| Crystal | Space group | System | Method | Remark | Result |
|---|---|---|---|---|---|
| trigonal Sr3Ca2Cu2P4 | #164 | calculated at 300 K | ML-r²SCAN | - | 50% quantile of the κ_L-weighted phonon frequency distribution 61.5 cm⁻¹ |
| monoclinic Nd2W2O9 | #14 | - | ML-r²SCAN | - | electron polaron effective mass 9.4 m_e |
| triclinic Rb12La9Ge2P3S28 | #2 | - | ML-r2SCAN+rVV10 shifted to the HSE06 gap | - | direct-transition absorption onset at α = 10 × 10⁴ cm⁻¹ 3.53 eV |
| monoclinic Cs2K4Be2O5 | #12 | - | ML-r²SCAN | - | estimated smallest direct gap 2.97 eV |
| orthorhombic TlCuPaTe3 | #63 | - | ML-HSE | - | estimated band gap with SOC 1.41 eV |
| NaSr11Mn8V4N24 | P4mm | - | ML-GGA-PBEsol | - | magnitude of the spin polarization at the Fermi level 0.6 % |
| cubic LuRuIrAl | #216 | - | ML-r²SCAN | - | λ_dip (reflectance) 428 nm |
| Zr2RhSb | Ama2 | - | ML-r²SCAN | - | energy of formation including the spin-orbit interaction -0.81 eV/atom |
| monoclinic Pr3Zn2As6 | #12 | - | ML-r²SCAN | - | density 6.53 g/cc |
| Ba2CeC2 | C2/m | - | ML-r2SCAN+rVV10 | - | energy by which FM order is favored over the best competing order -5 meV per magnetic atom |
| hexagonal LiGa2 | #191 | - | ML-r²SCAN | - | smallest principal value of unscreened ħω_p 7.76 eV |
| orthorhombic MgGa4P4Se | #26 | - | ML-r²SCAN | - | hole polaron effective mass 0.73 m_e |
| tetragonal ScZrTiAg | #99 | - | ML-r²SCAN | - | reflectivity at 550 nm 59.1 % |
| orthorhombic SnIrZn | #63 | - | ML-r²SCAN | - | cohesive energy E_c including the spin-orbit interaction 3.84 eV/atom |
| monoclinic LaTl14In2Sb16P5 | #7 | - | ML-r2SCAN+rVV10 | - | lattice vibrational free energy at 1000 K -567 meV/atom |
| Mg2Bi3In2 | R-3m | - | ML-r²SCAN | probably metallic, and in good metals electrons carry most of the heat | minimum lattice contribution to the thermal conductivity 0.313 W/(m·K) |
| cubic Sr5Mn3Sn2F30 | #225 | - | ML-r2SCAN+U | - | density 3.44 g/cc |
| ScCuGeAs | P4/nmm | - | ML-r²SCAN | - | luminous transmittance T_lum for a 10 nm thin film 32.1 % |
| orthorhombic Sr3W2Se8 | #31 | - | ML-HSE | - | estimated smallest direct gap 1.03 eV |
| SrAl2Br8 | P2/c | - | ML-HSE | - | optical index n 1.71 |
| cubic CsNa2Sb | #225 | - | ML-r2SCAN+rVV10 and r2SCAN | - | maximum polar-mode LO frequency ω_LO 167 cm⁻¹ |
| monoclinic GeNb2O6 | #12 | - | ML-HSE | - | electronic polarizability α_e 16.1 Å³ per formula unit |
| tetragonal SnAgSF | #129 | - | ML-r²SCAN | - | longitudinal sound velocity 3.57 km/s |
| tetragonal Si2ScPd4Sn3 | #115 | - | ML-r²SCAN | - | elastic tensor component C66 42.1 GPa |
| tetragonal La2PSb4 | #115 | - | ML-r2SCAN+rVV10 | - | Im ε_inter at ħω = 1.5 eV 10.5 |
| Pt2Ge(10-11) (P-62m) on top of ScAlN2(100) (Pmc21) [wurtzite (11-20)] | - | - | ML-r2SCAN+rVV10 | - | shortest distance across the interface 1.88 Å |
| monoclinic Ti2Ag3PdF15 | #6 | - | ML-r2SCAN shifted to the HSE06 gap | - | static refractive index n(0) 2.04 |
| orthorhombic V6CoZn5 | #65 | - | ML-r²SCAN | - | reflectivity at 650 nm 55.3 % |
| Si3N4(10-10) (P31c) on Bi2Al4O9(010) (Pbam) | - | - | ML-r2SCAN+rVV10 with HSE06 band edges | - | conduction band offset E_c(film) − E_c(substrate) 3.37 eV |
| tetragonal YLa2O4I | #123 | - | ML-r²SCAN | - | estimated bandgap volume deformation potential α_V -1.98 eV |
| orthorhombic RbV(HPO3)2 | #36 | - | ML-r2SCAN+U and HSE06 | - | electronic polarizability α_e 13.3 Å³ per formula unit |
| Co4Ta2O9 | P-3c1 | - | ML-r2SCAN+U shifted to the HSE06 gap | - | ordinary refractive index at 589 nm 2.18 |